Crystal  Symmetry  Method  Predicted band gap [eV]
CaNb(BO₃)₂  R-3  ML-hybrid DFT (HSE06)  1.95
Sr₃Cu₂In₂O₅Te₂  I4/mmm  ML-hybrid DFT (HSE06)  1.00
LiK₂RuCl₆  Pmc2₁  ML-hybrid DFT (HSE06)  1.98
HfNb2O7  Cm  ML-hybrid DFT (HSE06)  3.82
K₂MnH₆  Fm-3m  ML-hybrid DFT (HSE06)  4.57
LaLuS₃  Cmcm  ML-hybrid DFT (HSE06)  1.53
CsKLi₄Sb₂  Pmm2  ML-hybrid DFT (HSE06)  1.27
RbSbMnSe₃  Cmcm  ML-hybrid DFT (HSE06)  1.44
AlSi₆P₂  P31m  ML-GW (G0W0@HSE06)  1.06
NaAuSr4SeAsTe2  Pmmn  ML-hybrid DFT (HSE06)  0.00
GeMo₂O₆  Pnnm  ML-hybrid DFT (HSE06)  1.12
MgSi₃As₂  Amm2  ML-hybrid DFT (HSE06)  0.78
InH₂I  Pmmn  ML-hybrid DFT (HSE06)  2.53
K₂IrSi₂O₇  Pca2₁  ML-hybrid DFT (HSE06)  1.97
Cs₁₈Ti₄O₁₇  P-1  ML-hybrid DFT (HSE06)  3.29
CaFe₄(OH)₂S₄  P-3m1  ML-HSE06+D3  1.78
Sr₄Ca₃Nb₁₆ZnO₄₈  P1  ML-hybrid DFT (HSE06)  3.96
NaInO₂  Cmce  ML-hybrid DFT (HSE06)  3.20
Ag₁₈S₃₅  P1  ML-hybrid DFT (HSE06)  1.36
Cs₄AgPb₂SbF₁₂  R-3  ML-PBE0  4.80
Rb₂TaTe₃O₁₂  R-3m  ML-hybrid DFT (HSE06)  0.00
Rb₃CdCr₂Cl₉  P-3m1  ML-hybrid DFT (HSE06)  0.00
Cu₇Co₅  P2  ML-hybrid DFT (HSE06)  0.00
PbCo(PO4)2  C2/m  ML-hybrid DFT (HSE06)  0.98